Machine-learning estimates, not calculations

At the ML-predicted HSE06 level, a defect pair of vanadium at the silicon position and copper at the silicon position in 4H-SiC (remark: shallow levels aren't counted) shows a trap depth Ec − Et (3-/2-) of 0.5 eV.
According to ML-HSE06, a defect pair of a nitrogen interstitial defect and beryllium at the hafnium position (N_i–Be_Hf) in HfO2 (space group Pca21) has an Eb (Be_Hf^- + N_i^2+ ⇌ (Be_Hf–N_i)^+, positive = bound) of 3.3 eV.
According to ML-predicted HSE06, a defect pair of a manganese interstitial defect and tin on a lattice site (Mn_i–Sn_Si) in Si-I has an Eb (neutral pair from neutral constituents, positive = bound) of 0.1 eV.